Machine-learning estimates, not calculations

{"compound": "cubic BN", "system": "Re-on-B substitution directly beside a single Ti atom replacing B", "method": "surrogate HSE06", "remark": "shallow levels aren't counted", "E(+3/+2) − E_VBM [eV]": 1.55}
{"compound": "3C-SiC", "space_group": "F-43m", "system": "nearest-neighbor pair of a Cl interstitial and B replacing a C atom", "method": "ML-HSE06", "remark": "shallow levels aren't counted", "+1/0 charge-state transition energy above the VBM [eV]": 0.66}
{"compound": "bixbyite Sc2O3", "system": "nearest-neighbour configuration of the F_O substitutional defect and the As_Sc substitutional defect", "method": "surrogate HSE06", "remark": "shallow levels aren't counted", "+3/+1 level relative to the VBM [eV]": 2.57}
{"compound": "HfZrO4", "space_group": "Pc", "system": "La_Zr-Te_O complex, an ordered alloy", "method": "ML-estimated HSE06", "remark": "shallow levels aren't counted", "transition level for +3/+1 relative to the VBM [eV]": 1.47}
{"compound": "α-Al2O3", "system": "Be on Al's site next to Zr on Al's site", "method": "ML-HSE06", "remark": "shallow levels aren't counted", "0/-1 level relative to the VBM [eV]": 6.58}
{"compound": "quartz (SiO2)", "space_group": "P3221", "system": "Cd_Si substitution paired with a F atom at an interstitial site", "method": "estimated HSE06", "remark": "shallow levels aren't counted", "thermodynamic -1/-2 level above the valence band [eV]": 3.45}
{"compound": "bromellite (BeO)", "system": "C_O-H_i complex", "method": "estimated HSE06", "remark": "shallow levels aren't counted", "transition level above valence band (-1/-3) [eV]": 8.44}
{"compound": "o-HfO2", "space_group": "Pca21", "system": "As on the Hf site paired with W at a Hf site", "method": "estimated HSE06", "remark": "shallow levels aren't counted", "transition level above valence band (-5/-6) [eV]": 5.5}
{"compound": "rock-salt MgO", "system": "La at a site normally held by Mg immediately neighbouring substitutional Li on the Mg site", "method": "ML-HSE06", "remark": "shallow levels aren't counted", "ε(+1/0) − E_V [eV]": 0.1}
{"compound": "monoclinic ZrO2", "system": "nearest-neighbour configuration of a single Na atom replacing Zr and the N interstitial", "method": "ML-predicted HSE06", "remark": "shallow levels aren't counted", "+3/+2 thermodynamic level (from VBM) [eV]": 0.22}
{"compound": "cubic Y2O3", "space_group": "Ia-3", "system": "interstitial Be atom directly beside S at a site normally held by O", "method": "ML-HSE06", "remark": "shallow levels aren't counted", "transition level for +2/0 relative to the VBM [eV]": 4.3}
{"compound": "fluorite CeO2", "system": "iron on the cerium site next to magnesium at a cerium site", "method": "ML-estimated HSE06", "remark": "shallow levels aren't counted", "transition level above valence band (+1/0) [eV]": 0.89}
{"compound": "wurtzite ZnO", "space_group": "P63mc", "system": "P at a site normally held by O in the first coordination shell of Ti occupying one Zn site", "method": "surrogate HSE06", "remark": "shallow levels aren't counted", "transition level above valence band (+2/+1) [eV]": 0.34}
{"compound": "bixbyite In2O3", "space_group": "Ia-3", "system": "K_In-Zn_In pair", "method": "ML-HSE06", "remark": "shallow levels aren't counted", "thermodynamic charge transition level (-1/-2) from the valence band [eV]": 1.55}
{"compound": "wurtzite GaN", "system": "La_Ga-Y_Ga complex", "method": "ML-estimated HSE06", "remark": "shallow levels aren't counted", "ε(+1/0) − E_V [eV]": 0.23}
{"compound": "germanium", "system": "C atom at an interstitial site beside Ga substituting for Ge", "method": "ML-predicted HSE06", "remark": "shallow levels aren't counted", "thermodynamic +1/0 level above the valence band [eV]": 0.1}
{"compound": "tetragonal SrTiO3", "space_group": "I4/mcm", "system": "Ba on Ti's site next to Si on Sr's site", "method": "estimated HSE06", "remark": "shallow levels aren't counted", "transition level above valence band (+1/0) [eV]": 1.3}
{"compound": "hexagonal La2O3", "system": "Mn_La-V_O pair", "method": "ML-predicted HSE06", "remark": "shallow levels aren't counted", "ε(+1/0) above the valence band maximum [eV]": 3.66}
{"compound": "diamond", "system": "N substituting for C next to a Li_i interstitial", "method": "ML-estimated HSE06", "remark": "shallow levels aren't counted", "+1/0 level, VBM-referenced [eV]": 2.31}
{"compound": "zircon (ZrSiO4)", "system": "first-neighbour pair formed by one As atom in place of a host Si atom and C at an interstitial site", "method": "estimated HSE06", "remark": "shallow levels aren't counted", "0/-1 level relative to the VBM [eV]": 4.08}
{"compound": "zinc-blende GaAs", "space_group": "F-43m", "system": "extra Cu atom between lattice sites paired with Li occupying one Ga site at nearest-neighbour distance", "method": "surrogate HSE06", "remark": "shallow levels aren't counted", "energy of the 0/-1 transition above the valence band top [eV]": 0.05}
{"compound": "rutile TiO2", "space_group": "P42/mnm", "system": "complex of the Ba_Ti substitutional defect and the Fe interstitial at nearest-neighbour separation", "method": "surrogate HSE06", "remark": "shallow levels aren't counted", "-1/-2 ionization level above the VBM [eV]": 3.25}
{"compound": "wurtzite AlN", "space_group": "P63mc", "system": "one Ga atom in place of a host Al atom in the first coordination shell of a single H interstitial", "method": "estimated HSE06", "remark": "shallow levels aren't counted", "+1/-1 level relative to the VBM [eV]": 3.28}
{"compound": "beta-Si3N4", "space_group": "P63/m", "system": "arsenic substituting for nitrogen next to a selenium atom occupying a nitrogen site", "method": "ML-predicted HSE06", "remark": "shallow levels aren't counted", "+2/+1 ionization level above the VBM [eV]": 0.78}
{"compound": "bulk 2H-WSe2", "system": "interstitial F beside interstitial Cr", "method": "surrogate HSE06", "remark": "shallow levels aren't counted", "ε(+1/0) − E_V [eV]": 1.1}
{"compound": "2H-WS2", "space_group": "P63/mmc", "system": "As substituting for S in the first coordination shell of the C interstitial", "method": "ML-estimated HSE06", "remark": "shallow levels aren't counted", "transition level above valence band (+1/0) [eV]": 1.18}
{"compound": "beta-Ga2O3", "system": "As_O-Ba_Ga pair", "method": "ML-predicted HSE06", "remark": "shallow levels aren't counted", "ε(0/-1) − E_V [eV]": 3.09}
{"compound": "InGaZnO4", "space_group": "P2/m", "system": "O on In's site next to Sr on Ga's site, an ordered alloy", "method": "ML-estimated HSE06", "remark": "shallow levels aren't counted", "transition level above valence band (+1/0) [eV]": 0.87}
{"compound": "Si-I", "system": "one Mn atom in an interstitial position with the Ni_i defect as its nearest neighbour", "method": "ML-HSE06", "remark": "shallow levels aren't counted", "ε(+1/0) referenced to the valence band edge [eV]": 0.94}
{"compound": "zinc-blende GaSb", "system": "complex of lanthanum in place of one gallium atom and the gallium vacancy", "method": "estimated HSE06", "remark": "shallow levels aren't counted", "transition level for -2/-3 relative to the VBM [eV]": 0.46}
{"compound": "zinc-blende ZnSe", "system": "nearest-neighbor pair of Cl on the Se site and C in place of one Se atom", "method": "surrogate HSE06", "remark": "shallow levels aren't counted", "0/-1 level, VBM-referenced [eV]": 0.71}